Learned estimates of DFT results.

| crystal | symmetry | system | theory | remark | result |
|---|---|---|---|---|---|
| YLaO3 | R-3, no. 148 | - | ML-HSE | - | predicted VBM–CBM gap 5.72 eV |
| Ba3GeO5 | P-43m, no. 215 | temp. 300 K | ML-r²SCAN | - | lattice contribution to thermal conductivity in the isotopically pure limit 1.50 W/m-K |
| glassy Al–Si–Ba–Ti–O (29.2 at.% Al, 6.2 at.% Si, 2.3 at.% Ba, 1.2 at.% Ti and 61 at.% O) | - | - | ML-r²SCAN with HSE06's shift | a learned potential made the glass; this method failed a lab check | predicted optical band gap Eg from the Tauc plot 4.63 eV |
| melt-quenched amorphous CoHfNiFe (atomic ratio Co:Hf:Ni:Fe = 55:18:14:13) | - | - | ML-r²SCAN | a learned potential made the glass; the modulus is about 15% above a fully relaxed glass's | elastic modulus (E) 143 GPa |